Machine-learning estimates, not calculations

| formula | symmetry | case | theory | remark | result |
|---|---|---|---|---|---|
| Si | Fd-3m | interstitial Zr atom in charge state +1, diamond-cubic | estimated HSE06 | - | energy barrier for diffusion (excluding formation) 2.43 eV |
| rutile titanium dioxide | P42/mnm, tetragonal | interstitial vanadium diffusion, q=+3 | ML-predicted DFT-r2SCAN | - | migration barrier 1.01 eV |
| zincite (ZnO) | - | Hf_Zn substitutional defect and C on the Zn sublattice side by side | surrogate HSE06 | - | binding energy evaluated at the valence band's top -1.1 eV |
| bulk hexagonal BN | - | Mg occupying one B site immediately neighbouring one Zr atom in place of a host B atom | surrogate HSE06 | - | complex binding energy for total charge -1 0.87 eV |
| AlAs | - | interstitial Bi in charge state +3, zinc-blende | ML-predicted r2SCAN | - | activation energy for migration 1.56 eV |
| m-ZrO2 | - | nearest-neighbor pair of a Zr vacancy and a La atom occupying a Zr site | ML-predicted HSE06 | - | binding energy (attraction positive) for La_Zr(-1) + v_Zr(0) → La_Zr–v_Zr(-1) 0.88 eV |
| β-Ga2O3 | - | C_i-Cl_i pair | estimated HSE06 | shallow levels aren't counted | +2/+1 thermodynamic level (from VBM) 2.18 eV |
| 3C-SiC | F-43m | Ga_C-Sn_Si pair | ML-HSE06 | - | E_B (neutral) 0.04 eV |
| HfZrO4 | Pc | substitutional C on the O sublattice paired with a Cr interstitial, an ordered alloy | ML-estimated HSE06 | shallow levels aren't counted | transition level for +1/0 relative to the VBM 3.01 eV |
| bixbyite In2O3 | Ia-3 | 1NN complex of Hf at a site normally held by In with the O monovacancy | estimated HSE06 | - | binding energy of the +3 complex -0.94 eV |
| wurtzite GaN | - | nearest-neighbor pair of a H interstitial and interstitial Be | ML-estimated HSE06 | - | binding energy associated with Be_i(+2) + H_i(-1) → Be_i–H_i(+1) 2.06 eV |
| Al2O3 | C2/m | Cl migration by the vacancy mechanism, θ-phase, on O's site, paired with a vacancy of O, charge -1 | ML-predicted HSE06 | - | migration barrier 4.82 eV |